Machine-learned estimates follow: all values approximate what the named method would give, and none is a calculation or measurement. Some random noise has been added.

Turning to the Sn(100)-on-rhombohedral trifluoride-type AlF3(01-12) interface carrying 4.2 N atoms per square nanometre (remark: this method failed a lab check: a work of adhesion's change between two substrates), the ML-predicted r2SCAN+rVV10 relaxed work of separation (impurity left on the energetically preferred surface) amounts to 0.27 J/m2.
Entry for Ge with substitutional Zr sitting right next to the Cl interstitial (remark: all defects neutral): ML-predicted HSE06 binding energy = about 1.99 eV.
Based on ML-predicted r2SCAN, the segregation energy per dopant atom for a substitutional In atom at the buried interface of amorphous SiO2-covered Ge(001) (remark: an idealized interface; a learned potential made the glass) is estimated at about -0.91 eV.
For P on the Ge sublattice with the Cl interstitial as its nearest neighbour in germanium (remark: all defects neutral), we find the ML-predicted HSE06 defect-defect binding energy to be about 0.3 eV.
The defect-pair binding energy that ML-predicted HSE06 assigns to Si2N2O (Cmc21) containing the Re-on-N substitution and one Mn atom in place of a host Si atom as nearest neighbours (remark: all defects neutral) is about 2.9 eV.
In this work, the defect-pair binding energy for the nearest-neighbour configuration of a single O interstitial and Ag at a site normally held by W in WSe2 (P63/mmc) (remark: all defects neutral) at the ML-predicted HSE06 level is about 0.5 eV.
Question: For tugarinovite-type MoO2(-101) coated with Ru(0001), with 7.4 atoms/nm² of C at the boundary (remark: this method has passed no lab check, and failed one on pairs that react), what is the relaxed work of separation in ML-predicted r2SCAN+rVV10? Answer: 1.7 J/m2.
With exchange and correlation described by ML-predicted r2SCAN, the relaxed film-substrate work of separation for Bi(0001)/rhombohedral oxyfluoride-type YOF(0001) with B at an areal density of 9.8 nm^-2 between film and substrate (remark: not checked against measurements) is 0.1 J/m².
Question: For substitutional C on the Zr site and the Sb_O substitutional defect in adjacent positions in the ZrO2 lattice (remark: all defects neutral), what is the defect-defect binding energy in ML-predicted HSE06? Answer: about 2.4 eV.
